Approximate values from a learned model for materials that may not exist

We ran ML-r²SCAN+rVV10 on Na2Ca3Cl8 (R-3m) and found that its r2SCAN-BTE orientationally averaged lattice thermal conductivity at 300 K in the isotopically pure limit is 1.5 W m-1 K-1.

We ran ML-r2SCAN on Mg2SnO4 (Imma) and found that its r2SCAN-BTE orientationally averaged lattice thermal conductivity at 300 K in the isotopically pure limit is 25 W m-1 K-1.

When ScAs3Se6 (Cm) (at 300 K) is calculated with ML-r²SCAN+rVV10, the κ_L (isotopically pure) is 1.6 W m-1 K-1.

When SrCuPb4O10 (P4/ncc) (at 300 K) is calculated with ML-r2SCAN, the κ_L (isotopically pure) is 3.2 W m-1 K-1.